Output of a DFT surrogate:

Calculations on Cl replacing O (Cl<sub>O</sub>) in tetragonal Cd<sub>2</sub>OSe (space group No. 122) with ML-HSE06 (remark: further charges may be stable) yield an E(+/0) - E<sub>VBM</sub> of 0.79 eV.
Calculations on interstitial O in TlSrO2Br (space group P21/m) with ML-r2SCAN+rVV10 with HSE06 band edges (remark: further charges may be stable) yield an E(+/0) - E<sub>VBM</sub> of 0.97 eV.
Calculations on Ti replacing Al (Ti<sub>Al</sub>) in monoclinic MgSc<sub>4</sub>Al<sub>6</sub>O<sub>16</sub> (magnesium scandium aluminum oxide) (space group No. 12) with ML-r2SCAN with HSE06 band edges (remark: further charges may be stable) yield an E(+/0) - E<sub>VBM</sub> of 4.19 eV.
Calculations on Nb replacing Ti (Nb<sub>Ti</sub>) in monoclinic Sc<sub>4</sub>TiO<sub>8</sub> (scandium titanium oxide) (space group No. 12) with ML-DD-RSH-CAM (remark: further charges may be stable) yield an E(+/0) - E<sub>VBM</sub> of 4.56 eV.